Compound & Functional & Remark & Threshold voltage shift [V] \\
\hline
amorphous SiO$_{2}$/HfO$_{2}$ interface modified by an oxide layer of 50 at.% Ce and 50 at.% La on a cation basis & ML-DFT (r2SCAN) & a learned potential made the glass; this method failed a lab check; the HfO2 is largely crystalline & -0.541 \\
amorphous SiO$_{2}$/HfO$_{2}$ interface modified by an oxide layer of 75 at.% Na and 25 at.% Mg on a cation basis & ML-DFT (r2SCAN) & a learned potential made the glass; this method failed a lab check; the HfO2 is largely crystalline & -1.325 \\
a-SiO$_{2}$/(B,Ra)O$_{x}$/a-HfO$_{2}$ (interlayer with B:Ra = 50:50 and 3.6×10¹⁴ cations cm⁻²) & ML-DFT (r2SCAN) & a learned potential made the glass; this method failed a lab check; the HfO2 is largely crystalline & -0.931 \\
a-SiO$_{2}$/(Sr,Zr)O$_{x}$/a-HfO$_{2}$ (interlayer with Sr:Zr = 50:50 and 10.9×10¹⁴ cations cm⁻²) & ML-DFT (r2SCAN) & a learned potential made the glass; this method failed a lab check; the HfO2 is largely crystalline & -0.695 \\
amorphous SiO$_{2}$/HfO$_{2}$ interface modified by an oxide layer of 75 at.% P and 25 at.% Sr on a cation basis & ML-DFT (r2SCAN) & a learned potential made the glass; this method failed a lab check; the HfO2 is largely crystalline & -0.615 \\
a-SiO$_{2}$/(Mg,Y)O$_{x}$/a-HfO$_{2}$ (interlayer with Mg:Y = 50:50 and 3.6×10¹⁴ cations cm⁻²) & ML-DFT (r2SCAN) & a learned potential made the glass; this method failed a lab check; the HfO2 is largely crystalline & -0.371 \\
stack with B oxide between amorphous SiO$_{2}$ and amorphous HfO$_{2}$ at a coverage of 10.9×10¹⁴ cations/cm² & ML-DFT (r2SCAN) & a learned potential made the glass; this method failed a lab check; the HfO2 is largely crystalline & -0.140 \\
amorphous SiO$_{2}$/HfO$_{2}$ interface modified by an oxide layer of 50 at.% Al and 50 at.% Ra on a cation basis & ML-DFT (r2SCAN) & a learned potential made the glass; this method failed a lab check; the HfO2 is largely crystalline & -0.607 \\
stack with Ti oxide between amorphous SiO$_{2}$ and amorphous HfO$_{2}$ at a coverage of 3.6×10¹⁴ cations/cm² & ML-DFT (r2SCAN) & a learned potential made the glass; this method failed a lab check; the HfO2 is largely crystalline & -0.090 \\
amorphous SiO$_{2}$/HfO$_{2}$ interface modified by an oxide layer of 50 at.% Hg and 50 at.% Zr on a cation basis & ML-DFT (r2SCAN) & a learned potential made the glass; this method failed a lab check; the HfO2 is largely crystalline & -0.564 \\
amorphous SiO$_{2}$/HfO$_{2}$ interface modified by an oxide layer of 75 at.% Mg and 25 at.% Po on a cation basis & ML-DFT (r2SCAN) & a learned potential made the glass; this method failed a lab check; the HfO2 is largely crystalline & -0.640 \\
amorphous SiO2/HfO2 with an oxide layer of 50% Ce and 50% Po & ML-DFT (r2SCAN) & a learned potential made the glass; this method failed a lab check; the HfO2 is largely crystalline & -0.709 \\
amorphous SiO$_{2}$/HfO$_{2}$ interface modified by an oxide layer of 75 at.% Li and 25 at.% Yb on a cation basis & ML-DFT (r2SCAN) & a learned potential made the glass; this method failed a lab check; the HfO2 is largely crystalline & -0.759 \\
amorphous SiO$_{2}$/HfO$_{2}$ interface modified by an oxide layer of 75 at.% V and 25 at.% Dy on a cation basis & ML-DFT (r2SCAN) & a learned potential made the glass; this method failed a lab check; the HfO2 is largely crystalline & -0.215 \\
amorphous SiO2/HfO2 with an oxide layer of 75% In and 25% Hg & ML-DFT (r2SCAN) & a learned potential made the glass; this method failed a lab check; the HfO2 is largely crystalline & -0.423 \\
amorphous SiO$_{2}$/HfO$_{2}$ interface modified by an oxide layer of 50 at.% Ba and 50 at.% Ge on a cation basis & ML-DFT (r2SCAN) & a learned potential made the glass; this method failed a lab check; the HfO2 is largely crystalline & -0.804 \\
amorphous SiO$_{2}$/HfO$_{2}$ interface modified by an oxide layer of 50 at.% La and 50 at.% Mo on a cation basis & ML-DFT (r2SCAN) & a learned potential made the glass; this method failed a lab check; the HfO2 is largely crystalline & -0.442 \\
a-SiO$_{2}$/(Ga,Li)O$_{x}$/a-HfO$_{2}$ (interlayer with Ga:Li = 50:50 and 3.6×10¹⁴ cations cm⁻²) & ML-DFT (r2SCAN) & a learned potential made the glass; this method failed a lab check; the HfO2 is largely crystalline & -0.529 \\
amorphous SiO$_{2}$/HfO$_{2}$ interface modified by an oxide layer of 75 at.% Mo and 25 at.% P on a cation basis & ML-DFT (r2SCAN) & a learned potential made the glass; this method failed a lab check; the HfO2 is largely crystalline & -0.292 \\
amorphous SiO2/HfO2 with an oxide layer of 75% Zr and 25% Po & ML-DFT (r2SCAN) & a learned potential made the glass; this method failed a lab check; the HfO2 is largely crystalline & -0.532 \\
amorphous SiO$_{2}$/HfO$_{2}$ interface modified by an oxide layer of 75 at.% Ti and 25 at.% In on a cation basis & ML-DFT (r2SCAN) & a learned potential made the glass; this method failed a lab check; the HfO2 is largely crystalline & -0.088 \\
amorphous SiO2/HfO2 with an oxide layer of 50% B and 50% Lu & ML-DFT (r2SCAN) & a learned potential made the glass; this method failed a lab check; the HfO2 is largely crystalline & -0.186 \\
amorphous SiO2/HfO2 with an oxide layer of 75% Ga and 25% Li & ML-DFT (r2SCAN) & a learned potential made the glass; this method failed a lab check; the HfO2 is largely crystalline & -0.296 \\
amorphous SiO$_{2}$/HfO$_{2}$ interface modified by an oxide layer of 50 at.% Ga and 50 at.% Sc on a cation basis & ML-DFT (r2SCAN) & a learned potential made the glass; this method failed a lab check; the HfO2 is largely crystalline & -0.034 \\